Machine-learning estimates, not calculations

| formula | symmetry | system | functional | remark | result |
|---|---|---|---|---|---|
| orthorhombic Si₂N₂O | Cmc2₁ | migration of the Ag interstitial, -1 charge state | estimated r2SCAN | - | migration barrier 0.55 eV |
| AlN | - | vacancy-assisted diffusion of substitutional Mn on Al sites, +1 charge state | ML-HSE06 | - | migration barrier 3 eV |
| α-quartz SiO₂ | P3₂21 | Ag_Si–P_Si pair | estimated HSE06 | - | binding energy of the complex for neutral defects (energy released on pairing) 6.36 eV |
| cubic Y2O3 | Ia-3 | interstitial Be next to interstitial F | estimated HSE06 | shallow levels aren't counted | ε(+1/+2) − Ev 0.48 eV |
| hexagonal GeO₂ | - | Fe_Ge–Coᵢ pair | ML-estimated HSE06 | - | binding energy of the complex for EF = Ev + Eg/2 (energy released on pairing) 1.4 eV |
| monoclinic HfO₂ | P2₁/c | F_O–Feᵢ pair | ML-estimated HSE06 | - | binding energy of the complex for neutral defects (energy released on pairing) 0.65 eV |
| 4H-SiC | P6₃mc | migration of the Cu interstitial, +2 charge state | estimated r2SCAN | - | migration barrier 1.34 eV |
| θ-Al₂O₃ | C2/m | migration of the Ta interstitial, +1 charge state | ML-r2SCAN | - | migration barrier 0.95 eV |
| rutile SnO₂ | P4₂/mnm | Li_Sn–Si_Sn pair | surrogate HSE06 | - | binding energy of the complex for (Li_Sn–Si_Sn) (q = -2) formed from Li_Sn (q = -2) + Si_Sn (q = 0) (energy released on pairing) 0.77 eV |
| C | Fd-3m | Si_C–Liᵢ pair | ML-predicted HSE06 | shallow levels aren't counted | acceptor ionization energy (−1/0) 4.41 eV |
| GaP | - | Re_Ga–Va_P pair | surrogate HSE06 | shallow levels aren't counted | ε(+1/+2) − Ev 0.27 eV |
| Si | Fd-3m | Cd migration by the interstitial mechanism, diamond-cubic, charge 0 | ML-predicted r2SCAN | - | migration barrier 0.85 eV |
| InP | - | Ga_P–Nᵢ pair | estimated HSE06 | - | binding energy of the complex for (Ga_P–Nᵢ) (q = -1) formed from Ga_P (q = -1) + Nᵢ (q = 0) (energy released on pairing) 0.96 eV |
| β-Ga2O3 | C2/m | Ti on Ga's site next to interstitial Cu | ML-HSE06 | shallow levels aren't counted | ε(+2/+3) − Ev 1.43 eV |
| ZnS | F-43m | Zr migration by the vacancy mechanism, zinc-blende, on Zn's site, paired with a vacancy of Zn, charge -2 | estimated r2SCAN | - | migration barrier 1.61 eV |
| CuAu-type In₀.₅Ga₀.₅As | - | Al_Ga–Va_Ga pair, ordered alloy structure | ML-estimated HSE06 | - | binding energy of the complex for neutral defects (energy released on pairing) 0.05 eV |
| ordered Hf₀.₅Zr₀.₅O₂ | Pc | Ta_Hf–Feᵢ pair, ordered alloy structure | estimated HSE06 | - | binding energy of the complex for (Ta_Hf–Feᵢ) (q = +4) formed from Ta_Hf (q = +1) + Feᵢ (q = +3) (energy released on pairing) -0.35 eV |
| zircon (ZrSiO₄) | - | Ga_Zr–Zn_Si pair | ML-predicted HSE06 | - | binding energy of the complex for (Ga_Zr–Zn_Si) (q = -1) formed from Ga_Zr (q = -1) + Zn_Si (q = 0) (energy released on pairing) 0.76 eV |
| cubic Sc₂O₃ | Ia-3 | Ba_Sc–Ti_Sc pair | estimated HSE06 | - | binding energy of the complex for EF = Ev + Eg/2 (energy released on pairing) 0.63 eV |
| zinc-blende Si₀.₅Ge₀.₅ | - | Be_Ge–P_Ge pair, ordered alloy structure | ML-estimated HSE06 | - | binding energy of the complex for neutral defects (energy released on pairing) 1.69 eV |
| GaN | - | C_N–Oᵢ pair | surrogate HSE06 | shallow levels aren't counted | donor ionization energy (0/+1) 2.15 eV |
| beta-Si3N4 | P63/m | Nb on Si's site next to interstitial H | ML-HSE06 | - | binding energy of the complex for (Nb_Si–Hᵢ) (q = -2) formed from Nb_Si (q = -1) + Hᵢ (q = -1) (energy released on pairing) 0.52 eV |
| monoclinic ZrO₂ | P2₁/c | C_Zr–Lu_Zr pair | ML-estimated HSE06 | shallow levels aren't counted | acceptor ionization energy (−1/0) 1.07 eV |
| 2H-MoS2 | P63/mmc | Si on Mo's site next to W on Mo's site | ML-HSE06 | - | binding energy of the complex for (Si_Mo–W_Mo) (q = 0) formed from Si_Mo (q = 0) + W_Mo (q = 0) (energy released on pairing) -0.17 eV |